# ML estimates (not first-principles results)

When ZnCoGa5 in P4/mbm is calculated with ML-r²SCAN, the largest site-resolved magnetic moment is 0.53 μB.
When α-W(111) on a GST124(0001) substrate is calculated with ML-r2SCAN+rVV10 with HSE06 band edges (remark: this method failed a lab check), the p-type SBH is 0.21 eV.
When cubic Ba2FeH6 in Fm-3m is calculated with ML-r²SCAN, the ZPE is 133 meV per atom.
When monoclinic Al3In9Ga3As4P11 in C2/c is calculated with ML-r2SCAN and r2SCAN+rVV10, the ωLO,max is 433 cm⁻¹.
When orthorhombic Y6Sb6Pd5WS in Imm2 is calculated with ML-r²SCAN, the luminous transmittance of a 10 nm thick film is 28.7 %.
We ran ML-r²SCAN on NiSn3B3 in R-3 and found that its energy width ΔE of the hyperbolic window is 0.000 eV.
We ran ML-r²SCAN on monoclinic SrZr4(VO4)6 in P2_1 and found that its F_vib(298 K) is 42 meV per atom.
We ran ML-r²SCAN on orthorhombic CaAgAuBa2 in Imm2 and found that its atomic volume is 36.4 A^3/atom.
We ran ML-r²SCAN on orthorhombic Pt3CuZn in Cmcm and found that its colour parameter L* is 82.7.
We ran ML-r²SCAN on rhombohedral Ni3TeO6 (nickel orthotellurate) in R3 and found that its electron polaron binding energy is 74 meV.
When monoclinic Li2ZrO3 (lithium zirconate) in C2/c is calculated with ML-r²SCAN, the ωLO,max is 750 cm⁻¹.
When rhombohedral La2Mg8In3IrPd5 in R3m is calculated with ML-r²SCAN, the Debye temperature TD is 253 K.